Machine-learning estimates for materials that may not exist.

We ran ML-HSE06 on F_O in scandia (R-3c, rhombohedral) (remark: further charges may be stable) and found that its transition level ε(+1/0) measured from the VBM is 5.4 eV.
We ran ML-HSE06 on H_i in tungsten difluoride dioxide (Pmc2_1, orthorhombic) (remark: further charges may be stable) and found that its transition level ε(+1/0) measured from the VBM is 3.4 eV.